Cs8Rb12Mg5Br18F12 in Cmmm | ML-r2SCAN+rVV10 shifted to the HSE06 gap | onset of direct absorption at 10 per μm: 6.60 eV
Fr6Cs2RbTl3Br12 in P21 | ML-r2SCAN shifted to the HSE06 gap+SOC | onset of direct absorption at 10 per μm: 4.36 eV
RaO3 (radium oxide) in P-421m | ML-r2SCAN+rVV10 shifted to the HSE06 gap | onset of direct absorption at 10 per μm: 5.47 eV
KVN2 in I-42d | ML-r2SCAN shifted to the HSE06 gap | onset of direct absorption at 10 per μm: 2.38 eV
HgInAlSe4 (mercury indium aluminum selenide) in I-4 | ML-r2SCAN shifted to the HSE06 gap+SOC | onset of direct absorption at 10 per μm: 2.77 eV
Na2Ag2MnCl6 in C2/m | ML-r2SCAN+U+rVV10 shifted to the HSE06 gap | onset of direct absorption at 10 per μm: 5.49 eV
Na3Sr2CoSi2O19 in P-421m | ML-r2SCAN shifted to the HSE06 gap | onset of direct absorption at 10 per μm: 3.04 eV
Ba2Sc2GeAs2O14 in P-1 | ML-r2SCAN shifted to the HSE06 gap | onset of direct absorption at 10 per μm: 6.13 eV
P2Se2O9 in P1 | ML-r2SCAN+rVV10 shifted to the HSE06 gap | onset of direct absorption at 10 per μm: 4.30 eV
BaHf(PO4)2 in C2/m | ML-r2SCAN shifted to the HSE06 gap | onset of direct absorption at 10 per μm: 7.50 eV
BO (boron monoxide) in R3m | ML-r2SCAN+rVV10 shifted to the HSE06 gap | onset of direct absorption at 10 per μm: 6.30 eV
K8As2Se in Immm | ML-r2SCAN+rVV10 shifted to the HSE06 gap | onset of direct absorption at 10 per μm: 2.27 eV
Ag2LaGaSe4 (silver lanthanum gallium selenide) in I-4 | ML-r2SCAN+rVV10 shifted to the HSE06 gap | onset of direct absorption at 10 per μm: 2.82 eV
Rb3Br2Cl in P-3m1 | ML-r2SCAN shifted to the HSE06 gap+SOC | onset of direct absorption at 10 per μm: 6.29 eV
NaKReH9 in Pnma | ML-r2SCAN shifted to the HSE06 gap | onset of direct absorption at 10 per μm: 6.79 eV
Cs8As2Se in Immm | ML-r2SCAN+rVV10 shifted to the HSE06 gap | onset of direct absorption at 10 per μm: 1.99 eV
KCBr3 in P63/mmc | ML-r2SCAN+U+rVV10 shifted to the HSE06 gap | onset of direct absorption at 10 per μm: 5.22 eV
Cs2ZrH4Cl2 in C2/m | ML-r2SCAN+rVV10 shifted to the HSE06 gap | onset of direct absorption at 10 per μm: 3.81 eV
Mo3HF6KO4S2 in C2/c | ML-r2SCAN+rVV10 shifted to the HSE06 gap | onset of direct absorption at 10 per μm: 3.57 eV
CsAuI4 (cesium gold iodide) in C2/c | ML-r2SCAN+rVV10 shifted to the HSE06 gap | onset of direct absorption at 10 per μm: 1.73 eV
Ba2GdNbO6 (barium gadolinium niobate) in Fm-3m | ML-r2SCAN shifted to the HSE06 gap | onset of direct absorption at 10 per μm: 5.02 eV
C15H13NO2 in P-1 | ML-r2SCAN+rVV10 shifted to the HSE06 gap | onset of direct absorption at 10 per μm: 3.63 eV
Cr8WMo7F48 in R-3 | ML-r2SCAN+U shifted to the HSE06 gap | onset of direct absorption at 10 per μm: 3.45 eV
NiUB2O7 in Pbcm | ML-r2SCAN shifted to the HSE06 gap+SOC | onset of direct absorption at 10 per μm: 3.95 eV
Mn2HBrCl2 in R3m | ML-r2SCAN+U+rVV10 shifted to the HSE06 gap | onset of direct absorption at 10 per μm: 5.14 eV
Ba5C2N6 in C2/c | ML-r2SCAN shifted to the HSE06 gap | onset of direct absorption at 10 per μm: 3.15 eV
RbK2HoTa2O8 in P-3m1 | ML-r2SCAN shifted to the HSE06 gap | onset of direct absorption at 10 per μm: 6.65 eV
Li3SbBr6 in C2 | ML-r2SCAN+rVV10 shifted to the HSE06 gap | onset of direct absorption at 10 per μm: 3.79 eV
CsK4ReO6 (cesium potassium rhenium oxide) in C2/m | ML-r2SCAN shifted to the HSE06 gap | onset of direct absorption at 10 per μm: 4.13 eV
CeCaF6 in Fm-3m | ML-r2SCAN shifted to the HSE06 gap | onset of direct absorption at 10 per μm: 6.14 eV
Cs2LiCrH6 (cesium lithium chromium hydride) in P-3m1 | ML-r2SCAN shifted to the HSE06 gap | onset of direct absorption at 10 per μm: 5.74 eV
Pr3NSe3 in Pnma | ML-r2SCAN+rVV10 shifted to the HSE06 gap | onset of direct absorption at 10 per μm: 3.13 eV